# Properties predicted by machine learning for known or invented materials

Q: What does ML-DFT (r2SCAN) give for Mo6SbSe8 in R-3?
A: The estimated E<sub>gap</sub> is 0.00 eV.